1. KTlSiSe₃ (space group C2/m, No. 12), (010) surface: ML-DFT (r2SCAN) E_surf 0.14 J/m²
2. Ta2HfB2 (space group P4/mbm), (110) surface: ML-DFT (r2SCAN) E_surf 3.28 J/m²
3. CoNi2Ge3 (space group Pnma), (100) surface: ML-DFT (r2SCAN) E_surf 1.74 J/m²
4. AgGaGe₂S₆ (space group Cc, No. 9), (010) surface: ML-r²SCAN+rVV10 E_surf 0.52 J/m²
5. V₃Ni (space group P3m1, No. 156), (112̄0) surface: ML-DFT (r2SCAN) E_surf 2.73 J/m²
6. LiCu3O4 (space group I4/mmm), (101) surface: ML-DFT (r2SCAN) E_surf 0.91 J/m²
7. Pd₃Te₂ (space group Ia3̄d, No. 230), (110) surface: ML-DFT (r2SCAN) E_surf 0.55 J/m²
8. Li₆MgBr₈ (space group Fm3̄m, No. 225), (211) surface: ML-DFT (r2SCAN) E_surf 0.25 J/m²
9. Ba₂SrLaRu₂Ta₂O₁₂ (space group P4₂/nnm, No. 134), (111) surface: ML-DFT (r2SCAN) E_surf 1.44 J/m²
10. LuCu₂Si₂C₁₀ (space group I4₁/amd, No. 141), (110) surface: ML-r²SCAN+rVV10 E_surf 0.91 J/m²
11. Ca₃Ga₂O₆ (space group P2₁/c, No. 14), (001) surface: ML-DFT (r2SCAN) E_surf 0.98 J/m²
12. La₃N₂ (space group C2/m, No. 12), (001) surface: ML-r²SCAN+rVV10 E_surf 0.84 J/m²
13. YTi15S32 (space group R-3m), (0001) surface: ML-DFT (r2SCAN) E_surf 0.14 J/m²
14. CdSiSbP (space group P1̄, No. 2), (101̄) surface: ML-r²SCAN+rVV10 E_surf 0.66 J/m²
15. K4Ni5O10 (space group P-1), (10-3) surface: ML-DFT (r2SCAN) E_surf 0.50 J/m²
16. Na₃Bi₃PaSe₈ (space group R3̄m, No. 166), (011̄8) surface: ML-DFT (r2SCAN) E_surf 0.30 J/m²